crystal	symmetry	system	method	electron work function [eV]
(110) CoGeON surface	P4/mmm	-	ML-r²SCAN	4.35
(101) UMoC<sub>2</sub> surface	Pnma	-	ML-r²SCAN	2.63
(110) CoAl<sub>2</sub> surface	Fm-3m	-	ML-GGA-PBEsol	4.55
(02-21) Pu<sub>2</sub>TeI<sub>2</sub> surface	R-3m	-	ML-r2SCAN+rVV10	3.66
Pr2Co19Sn7P14	Imm2	(100) surface	ML-r²SCAN	4.40
(103) ThMo<sub>2</sub>Si<sub>2</sub>C surface	P4/mmm	-	ML-r²SCAN	3.95
(0001) In<sub>2</sub>Al<sub>2</sub>Te<sub>5</sub> surface	P-3m1	-	ML-rev-vdW-DF2	4.47
(0001) Ni<sub>12</sub>Al<sub>11</sub>Si surface	P3	-	ML-r²SCAN	4.71
Y6ZnIn5	P21/c	(010) surface	ML-r²SCAN	3.66
(102) Hf<sub>2</sub>NbPd surface	P4/mmm	-	ML-r²SCAN	4.19
Pt3P4	Pbca	(100) surface	ML-r2SCAN+rVV10	5.29
Y16Si31P	Fmm2	(001) surface	ML-r²SCAN	4.32